Properties predicted by machine learning for real and hypothetical materials

With ML-HSE06, we obtain for C₁₆H₁₂N₂ in P2₁/c, #14 an estimated bandgap of 3.44 eV.
Calculations on Ga₂InAl₉P₁₂ in C2, #5 with ML-HSEsol (remark: without LO-TO splitting) yield a maximum zone-center phonon frequency (no LO-TO splitting) of 460 cm⁻¹.
With ML-r2SCAN on a learned potential's paths, we obtain for interstitial chlorine (Clᵢ) diffusion in Zr₂La₃O₈Cl in C2/c, #15 (ion charge: -1, path: the easiest) a migration energy barrier of 0.55 eV.
With ML-r2SCAN+rVV10 with HSE06 band edges, we obtain for a film of dysprosium oxide (110) [Ia-3] on cadmium telluride (110) [F-43m] (remark: 4f levels left out) a VBO (Dy₂O₃ relative to CdTe) of -1.62 eV.
Calculations on Ni alloyed with Re (T = 550 K) with ML-r2SCAN yield a GB segregation free energy of -0.15 eV.
With ML-r2SCAN, we obtain for AuV (001) in P4/mmm, #123 an E_vac − E_F of 4.37 eV.
With ML-r2SCAN+rVV10, we obtain for P63/mmc NiAs(10-11) on P2/c ScTaO4(110), fit 2 (remark: this method failed a lab check) an ideal work of separation (W_sep) of 0.93 J m⁻².
Calculations on Cr₈MnCu₇O₃₂ in P-1, #2 with ML-r2SCAN+U yield a heat of formation of -1.42 eV/atom.
With ML-r2SCAN, we obtain for Sn₂Ga₁₁InSc₅ in P4/mmm, #123 a plasma energy of 4.95 eV.
Calculations on VNbN (001) in P4/nmm, #129 with ML-r2SCAN yield an E_vac − E_F of 2.97 eV.
With ML-r2SCAN, we obtain for a neutral selenium vacancy defect in Cd₂TeSe in I-42d, #122 (μ_Se at the Se-rich limit) an E_form of 3.00 eV.
With ML-r2SCAN, we obtain for CuLaPbS₃ in I2₁3, #199 a bulk modulus of 53 GPa.
With ML-r2SCAN+rVV10, we obtain for vanadium aluminum carbide (10-10) [P6₃/mmc]/sodium bromide (100) [Fm-3m] (remark: this method failed a lab check) an ideal work of separation (W_sep) of 0.28 J m⁻².
With ML-PBEsol, we obtain for CuSi₂Ni₆Rh₃ in P-4, #81 a rigidity modulus of 80 GPa.
Calculations on Er₂Na₂B₂SeO₁₀ (001) in P2₁/c, #14 with ML-r2SCAN yield a surface energy σ of 0.89 J m⁻².
Calculations on a neutral vanadium vacancy defect in BaAs₂V₂O₁₁ in R-3m, #166 (μ_V at the V-rich limit) with ML-r2SCAN yield an E_form of 12.31 eV.